crystal	symmetry	case	functional	remark	result
alpha-Ta	-	Ag in dilute solid solution	ML-r²SCAN	-	solution enthalpy referenced to the pure solute element 1.0 eV
Sb(0001) in contact with TiO2(101) (rutile structure)	-	-	ML-r2SCAN+rVV10 with HSE06 band edges	-	barrier height ΦBn 0.5 eV
Fe2Pd3Zn(221) surface	Cmmm	-	ML-r²SCAN	-	surface energy γ 1.6 J/m^2
Al2InLa3Zr2(001) surface	Pm	-	ML-r²SCAN	-	surface energy γ 0.9 J/m^2
Sr4SCTe	Cmcm	-	ML-r2SCAN+rVV10	-	bulk elastic modulus 41 GPa
Ba0.5Sr0.5Hf0.75Ti0.25O3/Ba0.5Ca0.5TiO3 on Sr0.5Pb0.5ZrO3(001)	-	-	an ML model of a dielectric-dependent hybrid with spin–orbit coupling	this method failed a lab check	conduction band offset Ec(second layer) − Ec(first layer) -0.9 eV
Ga4O11V2	R32	-	ML-r2SCAN+D4	-	estimated band gap 3.4 eV
P63/mmc Mo2GaC(10-10) on Pbca HfO2(011)	-	-	ML-r2SCAN+rVV10 with HSE06 band edges	this method failed a lab check	barrier height ΦBn 2.1 eV
IrMg3	Fm-3m	-	ML-r²SCAN	-	estimated band gap 0.0 eV
LaGa0.25In0.75O3/KNbO3 interface on a (001) NaTa0.25Nb0.75O3 substrate	-	-	an ML model of a dielectric-dependent hybrid with spin–orbit coupling	this method failed a lab check	conduction band offset Ec(second layer) − Ec(first layer) -2.4 eV
SiTi4	I4/m	-	ML-r²SCAN	-	estimated band gap 0.0 eV
platinum containing dissolved bromine at 650 kelvin	-	-	ML-r²SCAN	-	segregation free energy at grain boundaries (ΔF_seg) -1.0 eV
CN3Ti6	P21/m	-	ML-r²SCAN	-	plasma frequency 2.4 eV
O4SnTi	P2/c	-	ML-r2SCAN+U	-	bulk elastic modulus 208 GPa
SiO2/HfO2 (amorphous, oxide dipole layer with Y/Pa = 50/50)	-	-	ML-r²SCAN	a learned potential made the glass; this method failed a lab check; the HfO2 is largely crystalline	threshold voltage shift -0.20 V
Cl2H2Th(0001) surface	R-3m	-	ML-r2SCAN+rVV10	-	ionization potential 7.1 eV
AsFe8O32P7	P1	-	ML-r2SCAN+U	-	static dielectric constant 5.1
C3N2Rb2Se3Ti6	R-3m	-	ML-r2SCAN, quasi-harmonic to first order	-	mean linear thermal expansion coefficient at 300 K from r2SCAN 11 10⁻⁶/K
Li2O4PbTi	Pmn21	evaluated at temperature T = 300 K	ML-r²SCAN	-	κ_lat without phonon-isotope scattering 2.5 W/(m·K)
F6InSb	Fm-3m	-	ML-r²SCAN	-	effective mass of electrons 0.8 m_0
ThSc2VC3	C2/c	-	ML-r²SCAN	-	estimated band gap 0.0 eV
Ga8Hg4La3Si4Y3(20-23) surface	P63/mmc	-	ML-r²SCAN	-	WF 3.9 eV
Mo3O12Y2	Pbcn	O self-interstitial	ML-HSE06	further charges may be stable	ε(0/-1) − Ev 3.4 eV
Ca0.5Pb0.5SnO3/LaAl0.75In0.25O3 interface on a (001) KNb0.75Sb0.25O3 substrate	-	-	an ML model of a dielectric-dependent hybrid with spin–orbit coupling	this method failed a lab check	valence band offset Ev(first layer) − Ev(second layer) 0.7 eV